thiospinel MgZr2S4
functional: ML-r2SCAN
figure of merit ρ_0λ: 21.2 ×10⁻¹⁶ Ω m²

Ti4CuZn5 (No. 123)
functional: ML-r2SCAN
figure of merit ρ_0λ: 13.0 ×10⁻¹⁶ Ω m²

Cr4HgAs (No. 97)
functional: ML-r2SCAN
figure of merit ρ_0λ: 30.1 ×10⁻¹⁶ Ω m²

Sc3In2GeTe3 (C2/m)
functional: ML-r2SCAN
figure of merit ρ_0λ: 34.3 ×10⁻¹⁶ Ω m²

SrMgCu2SbRh (No. 6)
functional: ML-r2SCAN
figure of merit ρ_0λ: 18.5 ×10⁻¹⁶ Ω m²

Pd5Pt4Zn (Pna21)
functional: ML-r2SCAN
figure of merit ρ_0λ: 9.4 ×10⁻¹⁶ Ω m²

Ti6GaSn (No. 194)
functional: ML-r2SCAN
figure of merit ρ_0λ: 24.2 ×10⁻¹⁶ Ω m²

Zn2AuSi (No. 194)
functional: ML-r2SCAN
figure of merit ρ_0λ: 14.5 ×10⁻¹⁶ Ω m²

Y2TiNi3 (R-3m)
functional: ML-r2SCAN
figure of merit ρ_0λ: 13.8 ×10⁻¹⁶ Ω m²

In10Sn3Te2As7 (Cm)
functional: ML-r²SCAN+rVV10
figure of merit ρ_0λ: 63.2 ×10⁻¹⁶ Ω m²

Fe2MnGa8 (No. 123)
functional: ML-r2SCAN
figure of merit ρ_0λ: 25.5 ×10⁻¹⁶ Ω m²

Sc2MnPd9 (P4/mmm)
functional: ML-r2SCAN
figure of merit ρ_0λ: 13.4 ×10⁻¹⁶ Ω m²